Estimates from a network trained on simulations for materials that may not exist (not simulated directly)

stack of two CoSe2 monolayers by ML-r²SCAN+rVV10 (remark: this method failed a lab check) → work of adhesion 0.692 J/m²
Nd2Rh3In9 in Cmcm, (011) surface by ML-DFT-PBEsol → surface formation energy 1.13 J/m²
Ge covered by Y0.6B0.4O1.5 by ML-r²SCAN with hybrid band edges (remark: a learned potential made the glass; this method failed a lab check) → conduction band discontinuity (barrier for electrons) 3.22 eV
monolayer PtTe2 on graphite by ML-r²SCAN+rVV10 → unrelaxed interfacial cleavage energy 0.28 J/m²
Au5Sn contact to GaN(0001) by ML-r²SCAN with HSE06 band edges (remark: this method failed a lab check) → electron injection barrier 0.88 eV
La3Ta2N5S2 in I4/mmm, (101) surface, from the bulk band edges by ML-DFT (r2SCAN) → IP 4.12 eV
CeZn(BO3)2 in R-3 by ML-r²SCAN+U → ΔE_f -2.76 eV per atom
Rh(001) coating on Sn-terminated SrSnO3(010) (orthorhombic perovskite structure) by ML-r²SCAN+rVV10 with HSE06 band edges → electron injection barrier 1.30 eV
Ga26VN27 in Fm-3m by ML-DFT (r2SCAN) → bulk modulus K 244 GPa
GdRu5 in Cmmm, Gd vacancy diffusion, path: the easiest by ML-r²SCAN on a learned potential's paths → migration energy barrier 1.44 eV
stack of two Sr3In2O5Br2 monolayers by ML-r²SCAN+rVV10 (remark: this method failed a lab check) → work of adhesion 0.324 J/m²
cubic RuAl(100)/cubic BaTe(100) by ML-r²SCAN+rVV10 with HSE06 band edges (remark: this method failed a lab check) → electron injection barrier 0.37 eV
Sr12Ga10IrN (001) surface in C2/m by ML-DFT-PBEsol → work function φ 2.65 eV
TiHf3O8 (010) surface in Immm by ML-DFT (r2SCAN) → ΔE_O* (r2SCAN) 3.04 eV
Zn4H4O2 in P21 by ML-r²SCAN+rVV10 → hole effective mass m_h* 1.46 m0
GaAlF6 in Imma by ML-DFT (r2SCAN) → modulus of elasticity in shear 61 GPa
LaZn4 contact to GaN(0001) by ML-r²SCAN with HSE06 band edges (remark: this method failed a lab check) → electron injection barrier 0.71 eV
amorphous Ni–Au–Y alloy (47 at.% Ni, 37 at.% Au and 16 at.% Y) by ML-DFT (r2SCAN) (remark: a learned potential made the glass) → density ρ 12.00 g cm⁻³
Ag2BaSnTe3S in Cm, Sr on Ag's site by ML-r²SCAN+rVV10 with HSE06 band edges (remark: further charges may be stable) → charge-state transition level (+/0) referenced to the VBM 0.81 eV
Y dissolved in Co (hcp) at 450 K by ML-DFT (r2SCAN) → segregation free energy at grain boundaries (ΔF_seg) -1.39 eV
KLi8SiO8 in C2/c by ML-DFT (r2SCAN) → electronic part of the relative permittivity (ε_el) 2.70
KNaBa3Al6O12 in R-3m by ML-DFT (r2SCAN) → ΔE_f -2.99 eV per atom
Ba4SnAs4 in P-43n by ML-r²SCAN+rVV10 → average lattice thermal conductivity κ_L at 300 K without isotope scattering (Boltzmann transport equation, r2SCAN) 1.24 W/(m·K)
CaBi2 contact to Si(001), with Y segregation by ML-DFT (r2SCAN) → interfacial energy 0.14 J/m²